# Output of a DFT surrogate for possibly hypothetical materials (not simulated directly)

With an ML model of a learned potential, we obtain for amorphous Sb74Sc26 oxide a ρ_mass of 4.31 g/cm3. Calculations on amorphous Sr71Se29 oxide with an ML model of a learned potential yield a ρ_mass of 4.24 g/cm3. With an ML model of a learned potential, we obtain for amorphous Si85Ti15 oxide a ρ_mass of 2.28 g/cm3. Calculations on amorphous 55.7Al2O3–27.9TeO2–8.2Sc2O3–8.2SrO (mol%) with an ML model of a learned potential yield a ρ_mass of 3.59 g/cm3. With an ML model of a learned potential, we obtain for amorphous Sc70Si20Y10 oxide a ρ_mass of 3.74 g/cm3. With an ML model of a learned potential, we obtain for amorphous Ge20Sb28As11Se41 a ρ_mass of 5.03 g/cm3. Calculations on amorphous Si28Sb16Se56 with an ML model of a learned potential yield a ρ_mass of 3.68 g/cm3. Calculations on amorphous Si50Sr39Ti11 oxynitride with 14% N with an ML model of a learned potential yield a ρ_mass of 3.48 g/cm3.